Estimates for ideal, clean interfaces

formula  functional  remark  W_sep [J/m²]
Im3̄m niobium (100)/P6₃/mmc ruthenium (101̄0) stack  ML-predicted r2SCAN+rVV10  -  5.2
Fm3̄m holmium monotelluride (100)/I4₁/amd thorium tetrachloride (001) stack  ML-predicted r2SCAN+rVV10  this method failed a lab check: work of separation  0.6